Estimates, from a fitted model

compound | ML-estimated static dielectric constant
Ba5Ga3BrO9 is 12.0
Ta0.64V0.36AgO3 is 152
Sr4YBi3O10 is 21.7
AgScS2 is 18.3
Ba3TiNb2Ge3O16 is 19.1
PbSn0.6Ti0.4O3 is 690
InDyO3 is 12.4
Ba3MgO4 is 20.8
MgZrV2O8 is 12.5
tetragonal Sr2Si2CuO7 [P-421m] is 8.0
RbSr(NH2)3 is 7.2
CaErPO is 17.7
tetragonal Ca2GdSbO6 [I4/m] is 18.0
Ho(SK)3 is 8.8
monoclinic GdH2Cl0.92Br0.08O2 [P21/m] is 10.9
CaLaAlO4 is 20.0
Mg0.93Fe0.07O is 10.9
Al0.91Sc0.09N is 10.9
ZnZrO3 is 22.3
CaSn0.9Hf0.1O3 is 17.5
monoclinic CaZrNb2O8 [P2/c] is 23.6
BaYb2ZnO5 is 18.9
Sc0.42Al0.58N is 20.7
Cd0.9Zn0.1As2 is 16.9